Estimates, from a fitted model

compound | ML-estimated energy of formation [eV atom⁻¹]
HfSnSe3 -1.1
Br6Tl3Yb -1.4
Ga2V -0.21
ReH4S4N -0.27
As5Pb3 -0.05
NO2Tl -0.39
CaMg(GeS3)2 -1.1
F6Rb2Sn -3.0
Li3Hg2 -0.36
Ag4O12S5Sm6 -2.4
Cl21Er3Te2Zr -1.7
CsGaO8S2 -1.9
cubic MoRbSn3 (No. 221) -0.10
SrMn0.98Sb0.02O3 -2.6
monoclinic H2MnO5Se (No. 15) -1.2
Ba3Sb2 -1.2
BeBr4Cs2I4 -1.1
Cl8Fe2PdRb2 -1.4
H10O8Se -1.0
Cd0.96Zn0.04S -0.79
Cl24Cs8PdTi3 -2.0
HfBr0.1Pt2.77 -1.1
Cl3In -1.4
MgAl2HgTe2Se3 -0.8